Surrogate-model predictions

bulk 2H-moly disulfide [#194], migration of the gallium interstitial, triply positive; estimated r2SCAN; migration barrier 1.09 eV